| crystal | symmetry | case | method | remark | result |
|---|---|---|---|---|---|
| Nb$_5$Sb$_4$/InAlP$_2$(001) | - | - | ML-r2SCAN with HSE06 band edges | this method failed a lab check | n-type Schottky barrier 1.1 eV |
| LaYGe | I4/mmm | - | ML-r2SCAN | - | compression modulus 57 GPa |
| Fe7Ti3O15 | P-1 | - | ML-HSE06, on the structure from r2SCANh | - | electronic contribution to the relative permittivity at the HSE06 level 6.1 |
| cubic Si(111) covered by trigonal SrMg$_2$N$_2$(10-11), lattice match 2 | - | - | ML-r2SCAN+rVV10 with HSE06 band edges | - | valence band lineup (SrMg$_2$N$_2$ measured from Si) -0.6 eV |
| Mo(110) deposited on Ta$_3$N$_5$(110) | - | - | ML-r2SCAN+rVV10 with HSE06 band edges | - | n-type Schottky barrier 0.3 eV |
| In$_{0.4375}$Ga$_{0.5625}$As$_{0.5}$P$_{0.5}$/AlAs$_{1-x}$Sb$_x$ (x = 0.75) heterostructure, pseudomorphic on In$_{0.375}$Al$_{0.625}$As(001) | - | - | ML-HSE06 + spin-orbit coupling | this method failed a lab check | conduction band lineup (AlAs$_{0.25}$Sb$_{0.75}$ measured from In$_{0.4375}$Ga$_{0.5625}$As$_{0.5}$P$_{0.5}$) 0.5 eV |
| ZrS2O8 | P213 | - | ML-r2SCANh | - | static dielectric constant 9 |
| InMo$_3$N$_5$ | P6$_3$/mmc | - | ML-r2SCAN | - | estimated band-gap energy 0.0 eV |
| Al3BO6 | Cmc21 | (111) surface | ML-r2SCAN+rVV10 | - | surface energy σ 1.6 J m⁻² |
| Mg16OSe8S7 | I-42m | - | ML-r2SCAN | - | high-frequency relative permittivity 4.1 |
| BaAl$_4$Se$_7$(010) slab | Pmn2$_1$ | from the bulk band edges | ML-HSE06 | - | ionization potential 6.4 eV |
| Al$_{26}$BP$_{27}$ | F-43m | 300 K | ML-r2SCAN+rVV10 | - | lattice thermal conductivity without isotope scattering 56 W/m-K |